Read every value below as a machine-learned estimate of what the stated method would give, not as a calculation or measurement. Some random noise has been added.

At the ML-predicted HSE06 level, the pair binding energy (neutral charge states, negative if unbound) for a defect pair in SiGe, ordered as zinc blende (the real alloy is random) with Ag on the Si sublattice next to one Pd atom in place of a host Si atom is 0.2 eV.
Applied to vanadium at a site normally held by Ge directly beside Cu substituting for Si in SiGe (F-43m) (remark: all defects neutral), ML-predicted HSE06 gives the defect-defect binding energy as about 1.70 eV.
The predicted binding energy (energy released when two neutral defects form a neutral pair) for Cd on a host lattice site and substitutional Cu on the Ge site on neighbouring sites in Ge, using ML-predicted HSE06, is about 0.89 eV.
With the ML-predicted HSE06 functional, the complex binding energy (sum of the two neutral formation energies minus that of the neutral pair) for the Cr_Ge substitutional defect and substitutional C on the Ge site side by side in germanium works out to 1.2 eV.
We report the ML-predicted HSE06 pair binding strength (energy by which the neutral pair lies below its separate neutral constituents) for Ca at a site normally held by Ge paired with an extra N atom between lattice sites at nearest-neighbour distance in Ge as about 1.6 eV.
The neutral-state binding energy that ML-predicted HSE06 assigns to the first-neighbour pair formed by Mo substituting for Ge and an extra Ti atom between lattice sites in Ge is 1.76 eV.
Note that the ML-predicted HSE06 interstitial trapping energy for one Ti atom in an interstitial position added to the CV complex in Ge (remark: all defects neutral) is 4.5 eV.
For reference, the ML-predicted HSE06 incremental binding energy (separate cluster and interstitial minus the combined complex, all neutral) for an interstitial Ti atom held at the BV complex in Si is 4.1 eV.
The ML-predicted HSE06 prediction for the interstitial trapping energy of a single GaV defect in Ge (Fd-3m) after capturing an interstitial Fe atom (remark: all defects neutral) is 3.3 eV.
